# Estimates from a network trained on simulations for possibly hypothetical materials (not first-principles results)

ML-r²SCAN+rVV10 with HSE06 band edges run on Fm-3m Rb2S(110) deposited on P4mm BaTiO3(110) finished: barrier height for holes going from Rb2S to BaTiO3 = 1.42 eV
ML-r²SCAN+rVV10 run on trigonal Y3Sb2P (space group P-3m1) finished: E_form = -1.53 eV atom⁻¹
ML-HSE06 with spin-orbit coupling where it matters, averaged at 300 K, over all directions run on Al2Cd2Te3S2 (space group Cm) finished: ⟨m_h*⟩ (HSE06) = 0.57 mₑ
ML-r²SCAN+U+rVV10 run on triclinic CrAs2F12 (space group P1) finished: conduction-band effective mass = 12.5 mₑ